Machine-learning estimates, not calculations

According to estimated hybrid DFT (HSE06), C_Hf–La_Hf in zircon-type HfSiO₄ (remark: shallow levels aren't counted) has a (+2/+1) thermodynamic transition level above the valence band edge of 0.46 eV.

According to surrogate DFT (r2SCAN), diffusion of interstitial tantalum in rutile TiO₂ (net charge +5) has a migration barrier of 1.36 eV.

According to ML-hybrid DFT (HSE06), P on Ga's site next to a vacancy of O in InGaZnO4 (space group P2/m) (an ordered alloy) (remark: shallow levels aren't counted) has a (+2/0) thermodynamic transition level above the valence band edge of 2.86 eV.

According to surrogate hybrid DFT (HSE06), Cuᵢ–Naᵢ in baddeleyite-type HfO₂ (remark: shallow levels aren't counted) has a (+3/+2) thermodynamic transition level above the valence band edge of 2.12 eV.

According to surrogate hybrid DFT (HSE06), N_P–Vac_In in InP has a pair binding energy (N_P⁰ + Vac_In⁻² → (N_P–Vac_In)⁻², positive if bound) of 0.39 eV.

According to surrogate hybrid DFT (HSE06), Hf_Sn–N_O in rutile SnO₂ (remark: shallow levels aren't counted) has a (0/-1) thermodynamic transition level above the valence band edge of 2.42 eV.

At the surrogate hybrid DFT (HSE06) level, Se on O's site next to interstitial Cu in cubic Y2O3 (space group Ia-3) (remark: shallow levels aren't counted) shows a (+3/+2) thermodynamic transition level above the valence band edge of 0.89 eV.

According to ML-hybrid DFT (HSE06), Ba_Ga–Ca_Ga in GaN has a pair binding energy (Ba_Ga⁺¹ + Ca_Ga⁻¹ → (Ba_Ga–Ca_Ga)⁰, positive if bound) of 0.77 eV.